# Values estimated by a neural network for known or invented materials (not first-principles results)

We ran an ML model of a learned potential on glassy Al$_{2}$O$_{3}$-Y$_{2}$O$_{3}$-SiO$_{2}$ (molar ratio 33.1:32.2:34.7) and found that its density (d) is 3.78 g/cc.